Machine-learning estimates, not calculations

Q: What does surrogate r2SCAN+rVV10 give for a film of Pm-3n Nb3Pt(111) on P-3m1 SrMg2N2(0001) (remark: this method failed a lab check: work of separation)?
A: The separation work is 3.1 J/m^2.

Q: What does surrogate r2SCAN+rVV10 give for a film of I4/mcm W5Si3(101) on Cmcm MgTi2O5(001) (remark: this method failed a lab check: work of separation)?
A: The separation work is 2 J/m^2.

Task: estimate the surrogate r2SCAN+rVV10 result for a film of P6/mmm TiB2(10-12) on Immm V3B4(001).
Answer: separation work 5.5 J/m^2

Q: What does surrogate r2SCAN+rVV10 give for a film of P-3m1 MgBr2(0001) on Fm-3m K2PdCl6(111)?
A: The separation work is 0.2 J/m^2.